In0.3125Ga0.6875As0.4375Sb0.5625/In0.625Al0.375As0.875Sb0.125 on GaSb(001) by ML-HSE06 + SOC (remark: this method failed a lab check) → conduction band discontinuity ΔEc (positive if higher in In₀.₆₂₅Al₀.₃₇₅As₀.₈₇₅Sb₀.₁₂₅) 0.04 eV
interface of Zn₀.₁₈₇₅Cd₀.₈₁₂₅Se₀.₅₆₂₅Te₀.₄₃₇₅ with In₀.₆₂₅Ga₀.₃₇₅As₀.₆₈₇₅Sb₀.₃₁₂₅, (001) orientation, at the in-plane lattice constant of InP by ML-HSE06 + SOC (remark: this method failed a lab check) → conduction band discontinuity ΔEc (positive if higher in In₀.₆₂₅Ga₀.₃₇₅As₀.₆₈₇₅Sb₀.₃₁₂₅) -0.27 eV
interface of AlₓGa₁₋ₓAs (x = 0.8125) with AlAs₁₋ₓPₓ (x = 0.0625), (001) orientation, at the in-plane lattice constant of GaAs by ML-HSE06 + SOC (remark: this method failed a lab check) → conduction band discontinuity ΔEc (positive if higher in AlAs₀.₉₃₇₅P₀.₀₆₂₅) -0.13 eV
interface of AlₓGa₁₋ₓN (x = 0.75) with InₓAl₁₋ₓN (x = 0.1875), (101̄0) orientation, at the in-plane lattice constant of GaN by ML-HSE06 + SOC (remark: this method failed a lab check) → conduction band discontinuity ΔEc (positive if higher in In₀.₁₈₇₅Al₀.₈₁₂₅N) -0.55 eV
interface of In₀.₀₆₂₅Al₀.₆₂₅Ga₀.₃₁₂₅N with MgₓZn₁₋ₓO (x = 0.1875), (0001) orientation, at the in-plane lattice constant of Cd₀.₂₅Zn₀.₇₅O by ML-HSE06 + SOC (remark: this method failed a lab check) → conduction band discontinuity ΔEc (positive if higher in Mg₀.₁₈₇₅Zn₀.₈₁₂₅O) -0.58 eV
In0.6875Ga0.3125P/In0.9375Al0.0625As0.3125P0.6875 on InP(110) by ML-HSE06 + SOC (remark: this method failed a lab check) → conduction band discontinuity ΔEc (positive if higher in In₀.₉₃₇₅Al₀.₀₆₂₅As₀.₃₁₂₅P₀.₆₈₇₅) 0.01 eV
interface of InₓGa₁₋ₓAs (x = 0.875) with Ge, (001) orientation, at the in-plane lattice constant of GaAs by ML-HSE06 + SOC (remark: this method failed a lab check) → conduction band discontinuity ΔEc (positive if higher in Ge) 0.53 eV
Si0.78125Ge0.21875/Ge on AlAs0.1875P0.8125(001) by ML-HSE06 + SOC (remark: this method failed a lab check) → conduction band discontinuity ΔEc (positive if higher in Ge) 0.38 eV
interface of CdₓMg₁₋ₓTe (x = 0.75) with HgₓMg₁₋ₓTe (x = 0.3125), (001) orientation, at the in-plane lattice constant of Cd₀.₁₈₇₅Mg₀.₈₁₂₅Te by ML-HSE06 + SOC (remark: this method failed a lab check) → conduction band discontinuity ΔEc (positive if higher in Hg₀.₃₁₂₅Mg₀.₆₈₇₅Te) -0.12 eV
interface of Si with Si₁₋ₓGeₓ (x = 0.03125), (001) orientation, at the in-plane lattice constant of Si₀.₇₅Ge₀.₂₅ by ML-HSE06 + SOC (remark: this method failed a lab check) → conduction band discontinuity ΔEc (positive if higher in Si₀.₉₆₈₇₅Ge₀.₀₃₁₂₅) 0.02 eV
interface of InₓAl₁₋ₓP (x = 0.75) with In₀.₈₁₂₅Ga₀.₁₈₇₅As₀.₈₁₂₅P₀.₁₈₇₅, (110) orientation, at the in-plane lattice constant of InSb by ML-HSE06 + SOC (remark: this method failed a lab check) → conduction band discontinuity ΔEc (positive if higher in In₀.₈₁₂₅Ga₀.₁₈₇₅As₀.₈₁₂₅P₀.₁₈₇₅) -0.43 eV
interface of In₀.₅₆₂₅Al₀.₄₃₇₅As₀.₅₆₂₅P₀.₄₃₇₅ with Si₁₋ₓGeₓ (x = 0.59375), (001) orientation, at the in-plane lattice constant of InP by ML-HSE06 + SOC (remark: this method failed a lab check) → conduction band discontinuity ΔEc (positive if higher in Si₀.₄₀₆₂₅Ge₀.₅₉₃₇₅) -0.48 eV
interface of In₀.₅Al₀.₀₆₂₅Ga₀.₄₃₇₅As with AlₓGa₁₋ₓAs (x = 0.3125), (001) orientation, at the in-plane lattice constant of GaAs by ML-HSE06 + SOC (remark: this method failed a lab check) → conduction band discontinuity ΔEc (positive if higher in Al₀.₃₁₂₅Ga₀.₆₈₇₅As) 0.55 eV
In0.9375Al0.0625As0.125P0.875/Al0.25Ga0.75As0.5Sb0.5 on InP(001) by ML-HSE06 + SOC (remark: this method failed a lab check) → conduction band discontinuity ΔEc (positive if higher in Al₀.₂₅Ga₀.₇₅As₀.₅Sb₀.₅) 0.37 eV
interface of InₓAl₁₋ₓP (x = 0.6875) with Si₁₋ₓSnₓ (x = 0.125), (110) orientation, at the in-plane lattice constant of Si by ML-HSE06 + SOC (remark: this method failed a lab check) → conduction band discontinuity ΔEc (positive if higher in Si₀.₈₇₅Sn₀.₁₂₅) -0.29 eV
interface of ZnₓCd₁₋ₓSe (x = 0.5) with Si₁₋ₓGeₓ (x = 0.59375), (001) orientation, at the in-plane lattice constant of GaAs by ML-HSE06 + SOC (remark: this method failed a lab check) → conduction band discontinuity ΔEc (positive if higher in Si₀.₄₀₆₂₅Ge₀.₅₉₃₇₅) 0.22 eV
interface of Ge₁₋ₓSnₓ (x = 0.03125) with Si₁₋ₓGeₓ (x = 0.34375), (001) orientation, at the in-plane lattice constant of GaAs by ML-HSE06 + SOC (remark: this method failed a lab check) → conduction band discontinuity ΔEc (positive if higher in Si₀.₆₅₆₂₅Ge₀.₃₄₃₇₅) -0.38 eV
interface of InₓAl₁₋ₓAs (x = 0.375) with In₀.₁₈₇₅Al₀.₆₈₇₅Ga₀.₁₂₅As₀.₃₇₅Sb₀.₆₂₅, (001) orientation, at the in-plane lattice constant of GaSb by ML-HSE06 + SOC (remark: this method failed a lab check) → conduction band discontinuity ΔEc (positive if higher in In₀.₁₈₇₅Al₀.₆₈₇₅Ga₀.₁₂₅As₀.₃₇₅Sb₀.₆₂₅) 0.47 eV
Al0.6875Ga0.3125Sb/Al0.5Ga0.5As0.25Sb0.75 on GaAs0.1875Sb0.8125(001) by ML-HSE06 + SOC (remark: this method failed a lab check) → conduction band discontinuity ΔEc (positive if higher in Al₀.₅Ga₀.₅As₀.₂₅Sb₀.₇₅) -0.06 eV
interface of In₀.₀₆₂₅Al₀.₉₃₇₅As₀.₁₈₇₅Sb₀.₈₁₂₅ with InₓAl₁₋ₓAs (x = 0.375), (001) orientation, at the in-plane lattice constant of GaSb by ML-HSE06 + SOC (remark: this method failed a lab check) → conduction band discontinuity ΔEc (positive if higher in In₀.₃₇₅Al₀.₆₂₅As) -0.58 eV
AlSb/MgS0.375Se0.3125Te0.3125 on InAs(110) by ML-HSE06 + SOC (remark: this method failed a lab check) → conduction band discontinuity ΔEc (positive if higher in MgS₀.₃₇₅Se₀.₃₁₂₅Te₀.₃₁₂₅) -0.32 eV
interface of InₓGa₁₋ₓSb (x = 0.25) with Al₀.₂₅Ga₀.₇₅As₀.₉₃₇₅Sb₀.₀₆₂₅, (001) orientation, at the in-plane lattice constant of GaAs by ML-HSE06 + SOC (remark: this method failed a lab check) → conduction band discontinuity ΔEc (positive if higher in Al₀.₂₅Ga₀.₇₅As₀.₉₃₇₅Sb₀.₀₆₂₅) 0.15 eV
interface of In₀.₁₂₅Al₀.₆₈₇₅Ga₀.₁₈₇₅N with InₓGa₁₋ₓN (x = 0.125), (0001) orientation, at the in-plane lattice constant of AlN by ML-HSE06 + SOC (remark: this method failed a lab check) → conduction band discontinuity ΔEc (positive if higher in In₀.₁₂₅Ga₀.₈₇₅N) -0.73 eV
interface of ZnₓCd₁₋ₓTe (x = 0.0625) with CdTe, (001) orientation, at the in-plane lattice constant of CdTe by ML-HSE06 + SOC (remark: this method failed a lab check) → conduction band discontinuity ΔEc (positive if higher in CdTe) -0.01 eV